Learned estimates of DFT results for real and hypothetical materials

ML-DFT-r2SCAN predicts that the I impurity in Cu at T = 750 K has a GB segregation free energy of -1.27 eV.